# Neural-network predictions for real and hypothetical materials (not first-principles results)

| crystal | symmetry | system | functional | remark | result |
|---|---|---|---|---|---|
| Hf0.6Ga0.4O1.1N0.47 on ML MoTe2 | - | - | ML-r2SCAN with hybrid band edges | a learned potential made the glass; this method failed a lab check | electron tunneling barrier 1.17 eV |
| orthorhombic Lu2BeO4 | Pnma | - | ML-r2SCAN+U | without LO-TO splitting | highest optical phonon frequency at Γ 989 cm-1 |
| orthorhombic Ag3SCl2(0 1 1) surface | Imm2 | - | ML-r²SCAN | - | specific surface energy 0.17 J m⁻² |
| orthorhombic TaNb12Al3 | Amm2 | - | ML-r²SCAN | - | formation energy from the elements -0.15 eV/atom |
| monoclinic In4Te7Se3 | Pm | - | ML-r2SCAN+rVV10 | without LO-TO splitting | highest optical phonon frequency at Γ 226 cm-1 |
| monoclinic C12H10Cl2Ag2S2 | P2_1/c | - | ML-HSE06 | - | predicted energy gap 3.56 eV |
| orthorhombic YPdGa | Pnma | neutral Ga monovacancy (VGa), Ga-rich | ML-r²SCAN | - | formation energy 1.98 eV |
| Rb2Ag3InP2 | P63/mmc | - | ML-r2SCAN+rVV10 | - | formation energy from the elements -0.23 eV/atom |
| amorphous Si26.6Al12.5B2.5O24N34.5 | - | - | ML-r2SCAN+rVV10 | a learned potential made the glass | E 184 GPa |
| melt-quenched amorphous Ga–As–S (6 at.% Ga, 65 at.% As and 29 at.% S) | - | - | ML-r2SCAN+D3 | a learned potential made the glass | predicted gap without tail states 1.45 eV |
| monoclinic Ta2MgRuSb2 | Pm | - | ML-r²SCAN | - | conduction-band effective mass 0.44 mₑ |
| rhombohedral Ba4TiO6(11-20) surface | R-3c | from the bulk band edges | ML-r²SCAN | - | IP 3.27 eV |